At the ML-r2SCAN level, a-Fe$_{0.78}$Ta$_{0.04}$B$_{0.18}$ (remark: a learned potential made the glass) shows a density of 8.03 g/cm³. At the ML-r2SCAN+rVV10 level, non-crystalline In$_{0.26}$As$_{0.48}$Se$_{0.26}$ (remark: a learned potential made the glass) shows a density of 5.45 g/cm³. At the ML-r2SCAN level, a-Co$_{0.63}$Zr$_{0.19}$Ga$_{0.18}$ (remark: a learned potential made the glass) shows a density of 8.19 g/cm³. According to ML-r2SCAN, amorphous Fe88P9N3 (remark: a learned potential made the glass) has a density of 7.34 g/cm³. According to ML-r2SCAN+rVV10, non-crystalline Si$_{0.51}$Al$_{0.32}$Zr$_{0.17}$O$_{1.84}$ (remark: a learned potential made the glass) has a density of 2.98 g/cm³. According to ML-r2SCAN+rVV10, non-crystalline Hf$_{0.67}$Lu$_{0.27}$Pb$_{0.06}$O$_{1.805}$ (remark: a learned potential made the glass) has a density of 9.37 g/cm³. At the ML-r2SCAN+rVV10 level, non-crystalline Sn$_{0.54}$In$_{0.31}$Ga$_{0.15}$O$_{1.77}$ (remark: a learned potential made the glass) shows a density of 6.54 g/cm³. At the ML-r2SCAN+rVV10 level, non-crystalline Ta$_{0.49}$Al$_{0.36}$Hf$_{0.15}$O$_{2.065}$ (remark: a learned potential made the glass) shows a density of 6.75 g/cm³. At the ML-r2SCAN+rVV10 level, non-crystalline As$_{0.22}$Sb$_{0.46}$Se$_{0.21}$S$_{0.11}$ (remark: a learned potential made the glass) shows a density of 5.29 g/cm³. At the ML-r2SCAN+rVV10 level, non-crystalline Zn$_{0.59}$Ga$_{0.24}$W$_{0.17}$O$_{1.46}$ (remark: a learned potential made the glass) shows a density of 5.80 g/cm³. At the ML-r2SCAN+rVV10 level, non-crystalline SiAlBaO$_{x}$N$_{y}$ (Si:Al:Ba = 66:26:8, O:N = 95:5) (remark: a learned potential made the glass) shows a density of 2.73 g/cm³. According to ML-r2SCAN+rVV10, amorphous Hf54P29Si9Sc8 oxide (remark: a learned potential made the glass) has a density of 5.97 g/cm³. At the ML-r2SCAN+rVV10 level, amorphous Si67Al17P16 oxide (remark: a learned potential made the glass) shows a density of 2.30 g/cm³. At the ML-r2SCAN+rVV10 level, non-crystalline HfBaO$_{x}$N$_{y}$ (Hf:Ba = 88:12, O:N = 15:85) (remark: a learned potential made the glass) shows a density of 9.49 g/cm³. At the ML-r2SCAN+rVV10 level, non-crystalline Ge$_{0.07}$Sb$_{0.07}$Se$_{0.86}$ (remark: a learned potential made the glass) shows a density of 4.38 g/cm³. According to ML-r2SCAN+rVV10, non-crystalline Ge$_{0.49}$Sb$_{0.28}$Se$_{0.23}$ (remark: a learned potential made the glass) has a density of 5.37 g/cm³. At the ML-r2SCAN level, a-Fe$_{0.74}$B$_{0.05}$P$_{0.21}$ (remark: a learned potential made the glass) shows a density of 7.01 g/cm³. At the ML-r2SCAN+rVV10 level, non-crystalline Ti$_{0.45}$Ag$_{0.21}$W$_{0.1}$Se$_{0.24}$ (remark: a learned potential made the glass) shows a density of 7.52 g/cm³. According to ML-r2SCAN+rVV10, non-crystalline Ti$_{0.44}$Hf$_{0.3}$La$_{0.26}$O$_{1.87}$ (remark: a learned potential made the glass) has a density of 6.29 g/cm³. According to ML-r2SCAN+rVV10, non-crystalline La$_{0.56}$Ta$_{0.44}$O$_{1.94}$ (remark: a learned potential made the glass) has a density of 7.15 g/cm³. According to ML-r2SCAN+rVV10, non-crystalline Ga$_{0.49}$Zn$_{0.32}$Si$_{0.19}$O$_{1.435}$ (remark: a learned potential made the glass) has a density of 4.61 g/cm³. According to ML-r2SCAN+rVV10, amorphous Ge27Sb17In30Se26 (remark: a learned potential made the glass) has a density of 5.79 g/cm³. According to ML-r2SCAN+rVV10, non-crystalline P$_{0.54}$Si$_{0.46}$O$_{2.27}$ (remark: a learned potential made the glass) has a density of 2.41 g/cm³. At the ML-r2SCAN+rVV10 level, amorphous Sr59La41 oxide (remark: a learned potential made the glass) shows a density of 5.09 g/cm³.